Estimates, from a fitted model

For each compound: ML-estimated melting point [kelvins]; ML-estimated heat of formation [eV/atom]; ML-estimated modulus of rigidity [gigapascals]; ML-estimated Young's modulus [GPa]
F3P: 180 -2.43 3.73 9.2
K2SeI6: 660 -0.69 5.7 14.7
Ga2Cs3: 600 -0.16 3.82 9.8
ZnP2F12: 360 -2.75 11.1 26.8
VClSi: 1300 -0.93 37.1 92
AsBr3F6 (space group P-1): 310 -1.35 5.7 14.5
Re8P2Rh3: 2100 -0.23 130 336
Ga3Co5Ge2 (space group Cmcm): 1200 -0.29 66 177
PdGa2Ce: 1400 -0.81 36.6 99
Pt5Sc3: 2100 -1.12 74 199
TeSe2: 630 -0.03 14.0 36.8
Er2GeIr3: 2300 -0.84 75 198
NAl12: 930 -0.14 40.5 109
EuCe2O4: 2300 -3.64 51 130
KTe2: 750 -0.62 8.0 20.6
Ba0.9Ca0.1Pt2: 2000 -0.81 43.7 114
Ba9Al3GaF30: 1200 -4.04 27.4 68
Mn2Ca2SiO7: 1800 -2.85 62 155
FGa2: 590 -1.22 23.0 59
Ta2Cs3Br9: 930 -1.58 6.6 17.1
Si3Ir2: 1800 -0.60 97 254
Cs3BCl6: 640 -1.94 5.2 13.4
Sn9Ru8Pr26: 1200 -0.59 24.2 65
AlSe: 1400 -0.98 18.1 45.1